# Predictions of a model fitted to DFT for materials that may not exist

We ran an ML model of a learned potential on silicon aluminum scandium oxide glass (Al/(Si+Al+Sc) = 0.37, Sc/(Si+Al+Sc) = 0.24) and found that its density is 2.78 g/cm3.
When amorphous Si39Ta38Zr23 oxide is calculated with ML-r2SCAN+rVV10 (remark: a learned potential made the glass), the modulus of elasticity is 80 GPa.